Estimated by a model fitted to DFT

[surrogate r2SCAN+rVV10] Cmcm LaRh(111) on Pm-3m TaIr3(100): separation work = 3.8 J/m²
[surrogate r2SCAN+rVV10] YF3 (010) (Pnma) grown on C (111) (Fd-3m): separation work = 0.3 J/m²
[surrogate r2SCAN+rVV10] CdSe (110) (F-43m) grown on RuSb2 (010) (Pnnm): separation work = 0.9 J/m²
[surrogate r2SCAN+rVV10] V3Ge (100) (Pm-3n) grown on V5Si3 (100) (I4/mcm): separation work = 5 J/m²
[surrogate r2SCAN+rVV10] F-43m AlP(100) on R-3m KSmS2(10-14): separation work = 0.8 J/m²
[surrogate r2SCAN+rVV10] PtTe2 (0001) (P-3m1) grown on LaZn5 (0001) (P6/mmm): separation work = 1.2 J/m²
[surrogate r2SCAN+rVV10] I41/amd Sn(101) on Fm-3m Cu(111): separation work = 2.1 J/m²
[surrogate r2SCAN+rVV10] Cu2CdSnS4 (001) (I-42m) grown on CaTiO3 (010) (Pnma): separation work = 0.9 J/m²
[surrogate r2SCAN+rVV10] Pm-3m Cu3Au(111) on P6422 TaSi2(0001): separation work = 3.4 J/m²
[surrogate r2SCAN+rVV10] CoSi (100) (P2_13) grown on KH (100) (Fm-3m) (remark: this method failed a lab check: work of separation): separation work = 0.8 J/m²
[surrogate r2SCAN+rVV10] Cu2SnTe3 (010) (Imm2) grown on Nb3B2 (100) (P4/mbm): separation work = 2.9 J/m²
[surrogate r2SCAN+rVV10] Fm-3m Co(100) on Fm-3m Mg2Ge(110) (remark: this method failed a lab check: work of separation): separation work = 2.7 J/m²
[surrogate r2SCAN+rVV10] Ir (111) coating on Nb2C (01−11) (remark: this method has passed no lab check, and failed one on pairs that react): ideal work of separation (W_sep) = 4.9 J/m²
[surrogate r2SCAN+rVV10] Ag (100) (Fm-3m) grown on SrP (10-10) (P-62m) (remark: this method failed a lab check: work of separation): separation work = 1.4 J/m²
[surrogate r2SCAN+rVV10] TmIn3 (100) (Pm-3m) grown on Ti3AlC (100) (Pm-3m): separation work = 2.6 J/m²
[surrogate r2SCAN+rVV10] Co2AlSi2 (0001) (P-3m1) grown on VNi3 (001) (I4/mmm): separation work = 4.6 J/m²
[surrogate r2SCAN+rVV10] Mo2GaC (0001) (P6_3/mmc) grown on TbHg (110) (Pm-3m): separation work = 3.4 J/m²
[surrogate r2SCAN+rVV10] K2MgH4 (001) (I4/mmm) grown on MoSe2 (0001) (P6_3/mmc): separation work = 0.3 J/m²
[surrogate r2SCAN+rVV10] VIr3 (100) (Pm-3m) grown on Cu2ZnSiTe4 (001) (I-42m) (remark: this method failed a lab check: work of separation): separation work = 2.7 J/m²
[surrogate r2SCAN+rVV10] Hf2Ge (112) (I4/mcm) grown on TbZn (100) (Pm-3m): separation work = 3.1 J/m²
[surrogate r2SCAN+rVV10] Mo2GaC (10-12) (P6_3/mmc) grown on ZnF2 (100) (P4_2/mnm) (remark: this method failed a lab check: work of separation): separation work = 1.2 J/m²
[surrogate r2SCAN+rVV10] VN (100) (Fm-3m) grown on Ge2Sb2Te5 (0001) (P-3m1) (remark: this method failed a lab check: work of separation): separation work = 0.6 J/m²
[surrogate r2SCAN+rVV10] BaPdS2 (110) (Cmcm) grown on SrBi2Ta2O9 (110) (Cmc2_1): separation work = 0.9 J/m²
[surrogate r2SCAN+rVV10] I41/amd Mo2N(001) on Amm2 La4O4Se3(100) (remark: this method failed a lab check: work of separation): separation work = 1.5 J/m²
[surrogate r2SCAN+rVV10] P4/mbm Hf3Si2(100) on P42/mnm MoO2(100): separation work = 3 J/m²
[surrogate r2SCAN+rVV10] YH2 (111) (Fm-3m) grown on CuRhO2 (10-14) (R-3m) (remark: this method failed a lab check: work of separation): separation work = 3.8 J/m²
[surrogate r2SCAN+rVV10] K2O (111) (Fm-3m) grown on CuPN2 (100) (I-42d): separation work = 1.6 J/m²
[surrogate r2SCAN+rVV10] Fd-3m CoCr2O4(110) on P-4m2 AlInAs2(100) [zincblende (110)]: separation work = 2 J/m²
[surrogate r2SCAN+rVV10] Ir (111) (Fm-3m) grown on AlTaO4 (010) (Pbcn) (remark: this method failed a lab check: work of separation): separation work = 1.4 J/m²
[surrogate r2SCAN+rVV10] Pt2Ge (10-11) (P-62m) grown on In (110) (I4/mmm): separation work = 2.5 J/m²
[surrogate r2SCAN+rVV10] ScPd3 (100) (Pm-3m) grown on Ni (111) (Fm-3m): separation work = 3.9 J/m²
[surrogate r2SCAN+rVV10] ScAl3 (100) (Pm-3m) grown on TiSi2 (010) (Fddd): separation work = 2.5 J/m²